Estimated by a model fitted to DFT

With surrogate r2SCAN+rVV10, we obtain for hexagonal WC(10-10) grown on monoclinic MoO2(010) a work of separation of 1.4 J/m².